Compound	Space group	Method	Remark	Result
sodium strontium gallium arsenide (Na$_{3}$Sr$_{3}$GaAs$_{4}$)	P6$_{3}$mc	ML-r2SCAN+rVV10	-	in-plane (ab) hole effective mass 1.16 m₀
ordered TiSe$_{0.5}$Te$_{1.5}$	C2/m	ML-r2SCAN+rVV10	-	elastic modulus (E) 53 GPa
CaPd2Ni2N	I4/mmm	ML-r2SCAN meta-GGA	-	reflectance at 650 nm 51.6 %
CrRhSiO6	I41/a	ML-r2SCAN+U	probably metallic, and in good metals electrons carry most of the heat	minimum lattice thermal conductivity 2.28 W/m-K
Sr$_{2}$LaSiN	P4/mmm	ML-r2SCAN meta-GGA	-	interconnect figure of merit ρλ 408 ×10⁻¹⁶ Ω m²
ordered Sr$_{0.5}$Ca$_{0.5}$Rh	Amm2	ML-r2SCAN meta-GGA	-	luminous transmittance of a 10 nm thick film 30.7 %
strontium titanium gallium oxide (Sr$_{4}$TiGa$_{2}$O$_{11}$)	C2	ML-HSE06 hybrid DFT	-	refr. index 1.93
Hf$_{7}$TeO$_{16}$	P1	ML-r2SCAN meta-GGA	-	formation energy per atom including spin-orbit coupling -3.42 eV atom⁻¹
Fe2Co2AsP3	C2/m	ML-r2SCAN meta-GGA	-	maximum local spin magnetic moment μ$_{spin}$ within a sphere 0.95 μB
mercury nickel oxide (HgNi$_{6}$O$_{7}$)	C2	ML-r2SCAN+rVV10	-	net magnetization 0.001 μ_B/atom
amorphous Sb17Te83	-	ML-r2SCAN+rVV10	a learned potential made the glass	mean bond length 2.889 Å
lithium bismuth zinc oxide (LiBiZnO$_{4}$)	Imma	ML-r2SCAN shifted to the HSE06 gap	-	estimated excess of the optical onset over the energy gap 0.653 eV
Ba$_{2}$P$_{2}$Te$_{2}$O$_{11}$	P2$_{1}$/m	ML-r2SCAN meta-GGA	-	m*$_{DOS}$,h 6.8 m₀
bismuth iridium oxide (BiIrO$_{10}$)	Pmma	ML-r2SCAN meta-GGA	-	max. plasma freq. 2.07 eV
ordered VAs$_{0.6}$P$_{0.4}$	R$\bar{3}$m	ML-r2SCAN meta-GGA	-	elastic modulus (E) 224 GPa
Bi$_{2}$PO	R$\bar{3}$m	ML-r2SCAN+rVV10	-	reflectance at 450 nm 66.5 %